1. VAgTeO6 [Cc], temperature: 300 K: ML-r²SCAN+U coherence contribution to lattice thermal conductivity in percent 20.8